Estimates for ideal, clean interfaces

bcc Nb (100) deposited on scheelite-type ZrGeO4 (112) by estimated r2SCAN+rVV10 (remark: this method failed a lab check: work of separation) → work of separation per unit area 3.34 J/m2
film of Pd (111) on SiO2 (111) (α-cristobalite structure) by estimated r2SCAN+rVV10 (remark: this method failed a lab check: a work of adhesion's change between two substrates) → interface separation energy 0.78 J/m2
cubic TiIr3 (100) deposited on rosiaite-type PbSb2O6 (10-12) by estimated r2SCAN+rVV10 (remark: this method failed a lab check: work of separation) → work of separation per unit area 2.96 J/m2
CaCu5-type YCo5 (0001) deposited on hexagonal Sr (0001) by estimated r2SCAN+rVV10 → work of separation per unit area 2.44 J/m2
zinc-blende AlSb (110) deposited on pyrite-type RuTe2 (100) by estimated r2SCAN+rVV10 → work of separation per unit area 1.09 J/m2
cubic LaPb3 (111) deposited on rhombohedral Sb2TeSe2 (0001) by estimated r2SCAN+rVV10 (remark: this method failed a lab check: work of separation) → work of separation per unit area 0.54 J/m2
hexagonal Ta2GaC (0001) deposited on cubic TiIr3 (110) by estimated r2SCAN+rVV10 → work of separation per unit area 6.41 J/m2
cubic InSb (100) deposited on cubic BaSe (100) by estimated r2SCAN+rVV10 → work of separation per unit area 0.57 J/m2
δ-Ni2Si (001) deposited on hexagonal Hf (0001) by estimated r2SCAN+rVV10 → work of separation per unit area 4.86 J/m2
cubic SnF3 (110) deposited on SiC (110) [F-43m] by estimated r2SCAN+rVV10 → work of separation per unit area 2.84 J/m2
tetragonal VNi3 (001) deposited on TaN (11-20) [P-6m2] by estimated r2SCAN+rVV10 → work of separation per unit area 4.41 J/m2
Pm-3n Cr3Si(111) on 4H SiC(0001)A by estimated r2SCAN+rVV10 (remark: this method failed a lab check: work of separation) → work of separation per unit area 5.34 J/m2
tetragonal Fe2B (001) deposited on orthorhombic BaPd (010) by estimated r2SCAN+rVV10 → work of separation per unit area 1.43 J/m2
skutterudite IrAs3 (110) deposited on rhombohedral RbTmS2 (10-14) by estimated r2SCAN+rVV10 → work of separation per unit area 0.95 J/m2
Cmcm TaB(010) on Fd-3m SrPd2(111) by estimated r2SCAN+rVV10 → work of separation per unit area 2.68 J/m2
Fm-3m Ag(111) on Cmcm CaPtO3(110) by estimated r2SCAN+rVV10 (remark: this method failed a lab check: work of separation) → work of separation per unit area 1.91 J/m2
L12 NbIr3 (100) deposited on cubic SnF3 (100) by estimated r2SCAN+rVV10 (remark: this method failed a lab check: work of separation) → work of separation per unit area 2.04 J/m2
Al(001) on PbWO4(101) (scheelite structure) by estimated r2SCAN+rVV10 (remark: this method failed a lab check: a work of adhesion's change between two substrates) → interface separation energy 0.7 J/m2
spinel ZnCr2O4 (100) deposited on orthorhombic OsP2 (010) by estimated r2SCAN+rVV10 → work of separation per unit area 1.98 J/m2
monoclinic NbSe3 (001) deposited on fcc Al (100) by estimated r2SCAN+rVV10 → work of separation per unit area 0.9 J/m2
I4/mmm K2MgH4(001) on Pbam Bi2Al4O9(001) by estimated r2SCAN+rVV10 → work of separation per unit area 0.45 J/m2
L10 MnPt (101) deposited on rhombohedral AgInO2 (11-20) by estimated r2SCAN+rVV10 (remark: this method failed a lab check: work of separation) → work of separation per unit area 1.77 J/m2
Pm-3m CuAu3(111) on P-3m1 MgBr2(0001) by estimated r2SCAN+rVV10 (remark: this method failed a lab check: work of separation) → work of separation per unit area 0.32 J/m2
P63/mmc La(0001) on Im-3m Ra(110) by estimated r2SCAN+rVV10 → work of separation per unit area 0.96 J/m2
F-43m BeS(111)B on P63/m Ba4Ta2O9(0001) by estimated r2SCAN+rVV10 → work of separation per unit area 1.39 J/m2
cubic Ba3SnO (110) deposited on tetragonal TiGa3 (112) by estimated r2SCAN+rVV10 → work of separation per unit area 1.01 J/m2
AlB2-type ThNi2 (10-11) deposited on hcp Os (10-11) by estimated r2SCAN+rVV10 → work of separation per unit area 4.74 J/m2
tetragonal ZrO2 (001) deposited on SiC (110) [F-43m] by estimated r2SCAN+rVV10 → work of separation per unit area 2.89 J/m2
Fm-3m Ag(110) on I41/a BaWO4(112) by estimated r2SCAN+rVV10 (remark: this method failed a lab check: work of separation) → work of separation per unit area 0.59 J/m2
cubic TiN (100) deposited on tetragonal BaCu2O2 (001) by estimated r2SCAN+rVV10 (remark: this method failed a lab check: work of separation) → work of separation per unit area 1.34 J/m2
NaTl-type LiGa (110) deposited on cubic HfW2 (110) by estimated r2SCAN+rVV10 → work of separation per unit area 3.17 J/m2
Chevrel-phase Mo3Te4 (10-11) deposited on cubic LiCl (100) by estimated r2SCAN+rVV10 (remark: this method failed a lab check: work of separation) → work of separation per unit area 0.31 J/m2